Estimates, from a fitted model

For each compound: ML-estimated work function [eV]; ML-estimated thermal conductivity k [W/(m K)]; ML-estimated Debye temperature θ_D [K]
Tc0.95Pt0.05: 4.9 36.3 450
Hf0.03Nb0.97C0.97: 4.0 52 770
C0.95O0.05H6NSnCl3: 4.8 0.90 210
AsCo4La4: 2.6 1.55 200
Bi1.82Sb0.18Te1.85Se1.15: 5.1 0.81 170
Ar3Pt: 4.2 3.31 130
Lu0.2Mn0.8: 3.7 5.4 330
P0.9958Se0.0042: 4.3 21.9 300
O2PbSn: 4.8 3.03 240
Ge2V: 4.6 10.2 490
BaCo: 2.3 2.07 130
P-3m1 CrSTe: 5.0 3.58 260
R-3m PdCoSe2: 5.1 20.3 270
Ag2Ce2HgS5: 4.5 0.70 210
As2S6Sn: 5.1 2.24 210
Pm-3m NiTe6: 4.9 14.8 180
FePt2: 5.0 56 290
EuGe6: 4.1 7.1 280
Ca0.5La0.5B6: 2.8 40.2 900
SrSi1.98Ga0.02: 3.5 7.4 370
Bi1.75Sb0.25Te1.31Se1.69: 5.2 0.74 170